Estimates from a network trained on simulations for materials that may not exist.

Calculations on orthorhombic SrCa2V2O8 (Ama2, #40) with ML-HSE06 yield an electronic part of the relative permittivity (εel) of 3.39. With ML-r2SCAN+U and HSE06, we obtain for triclinic Ti6VO12 (P-1, #2) an electronic part of the relative permittivity (εel) of 6.36. Calculations on tetragonal Na2CdCoO4 (I-4, #82) with ML-r2SCAN+U and HSE06 yield an electronic part of the relative permittivity (εel) of 3.80. With ML-PBE0, we obtain for monoclinic Fe2C2O7 (C2/m, #12) an electronic part of the relative permittivity (εel) of 3.86. With ML-r2SCAN and r2SCAN+rVV10, we obtain for tetragonal Sr6Hf5S16 (I4/mmm, #139) an electronic part of the relative permittivity (εel) of 6.89. Calculations on orthorhombic mercury thioindate (Pnnm, #58) with ML-r2SCAN yield an electronic dielectric permittivity εel (r2SCAN meta-GGA) of 7.14. With ML-HSE06, we obtain for tetragonal BaMgAs2O7 (P4mm, #99) an electronic part of the relative permittivity (εel) of 2.87. Calculations on trigonal FeGaIrO6 (P-31c, #163) with ML-HSE06 yield an electronic part of the relative permittivity (εel) of 9.9. With ML-r2SCAN0, we obtain for CsInO2 (P63/mmc) an electronic part of the relative permittivity (εel) of 3.72. With ML-r2SCANh, we obtain for SrAg2SiSe4 (I222) an electronic part of the relative permittivity (εel) of 6.33. Calculations on monoclinic TlGeF5 (C2/c, #15) with ML-r2SCAN and r2SCAN+rVV10 yield an electronic part of the relative permittivity (εel) of 2.46. Calculations on orthorhombic ZrSn3O8 (P2_12_12, #18) with ML-HSE06 yield an electronic part of the relative permittivity (εel) of 4.00.